Compound, Symmetry, System, Functional, Phonon frequency at which cumulative κ_lat reaches 50% of the total [cm-1]
Na3Ca2CrO6, C2/m, T = 300 K, ML-r2SCAN+U, 82.9
Sr3MnIn6O12, P6_3, T = 300 K, ML-DFT (r2SCAN), 44.5
Ga7S10, R32, T = 300 K, ML-r2SCAN+rVV10, 31.6
MnZrTe3, C2/m, at 300 K, ML-DFT (r2SCAN), 30.2
MnAlV3S6, I422, T = 300 K, ML-DFT (r2SCAN), 57.8
Ga3Al5N8, I-43m, at 300 K, ML-DFT (r2SCAN), 98
Ba2ZnSbP, Cmc21, at 300 K, ML-r2SCAN+rVV10, 37.3
CdThV2O8, I-4m2, T = 300 K, ML-DFT (r2SCAN), 52.3
MgBi3(SO4)6, R3, at 300 K, ML-DFT (r2SCAN), 31.2
ZnMnGe2O6, C2/c, T = 300 K, ML-r2SCAN+U, 59.2
Tl2SiTe3, Cc, T = 300 K, ML-r2SCAN+rVV10, 17.7
Hg2TiO4, Fddd, at 300 K, ML-r2SCAN+U, 36.1
K2CaSnS4, I-42m, T = 300 K, ML-r2SCAN+rVV10, 48.9
Y6CrTe2S14, P1, at 300 K, ML-DFT (r2SCAN), 38.5
Hf(PO4)F, P6_3, T = 300 K, ML-DFT (r2SCAN), 50.2
Mg4SbNTe, Cmcm, T = 300 K, ML-r2SCAN+rVV10, 48.8
CdZrW3O12, P63/m, at 300 K, ML-DFT (r2SCAN), 32.6
LaZrAgTe5Pb2, P31m, at 300 K, ML-r2SCAN+rVV10, 23.4
Ba2CaBi2, P-3m1, T = 300 K, ML-r2SCAN+rVV10, 25.6
Cs2ZnTcBr8, I-4m2, T = 300 K, ML-r2SCAN+rVV10, 22.0
CaCoSb4O12, P-1, T = 300 K, ML-r2SCAN+U, 67.4
BaNbVO6, Ima2, T = 300 K, ML-DFT (r2SCAN), 68.2
CaO2, P63mc, at 300 K, ML-r2SCAN+U+rVV10, 125
Sr6Zn7H26, Immm, T = 300 K, ML-DFT (r2SCAN), 47.6